| compound | symmetry | system | theory | surface energy per unit area [J/m2] |
|---|---|---|---|---|
| ZnAuHf | P6̄2m | (112̄1) surface plane | ML-r2SCAN | 1.61 |
| Al₈Mg₃CaSb₈Te₄ | P4/nbm | (332) surface plane | ML-r2SCAN | 0.51 |